At the ML-r²SCAN+rVV10 level, Co₁₅Th₂La₇Si₁₇ in I4/mmm, tetragonal shows a lead of parallel spins over the best other order of -2 meV per magnetic atom.

At the ML-DFT-PBEsol level, Co₃MnTi₄As₄ in R3̄m, rhombohedral shows a lead of parallel spins over the best other order of 1 meV per magnetic atom.